crystal  space group  system  method  remark  result
amorphous Fe oxynitride with 34% N  -  -  ML-r²SCAN+rVV10  a learned potential made the glass  gravimetric density 5.31 g/cc
Pd5Al2Si  Pbam  -  ML-r2SCAN  -  modulus of rigidity 48.6 GPa
V  Im-3m  dilute-limit Be incorporation  ML-r2SCAN  -  enthalpy of dissolution of the solute from its elemental form 0.02 eV
Na2O(111) (antifluorite type) covered by Ni(001)  -  -  ML-r²SCAN+rVV10  this method failed a lab check  W_sep 0.64 J/m2
Zn2GeO4  C2/m  (0 0 1)-oriented surface, from the bulk band edges  ML-r2SCAN  -  valence band maximum below the vacuum level 7.07 eV
Pd3Si2  P-4m2  (210) surface  ML-r2SCAN  -  E_vac − E_F 4.79 eV
WP4O13  P-1  neutral W vacancy, W-rich  ML-r2SCAN  -  energy of formation 15.23 eV
RaNd2NiO5  Immm  (010) surface  ML-r²SCAN+U  -  E_surf 0.99 J/m2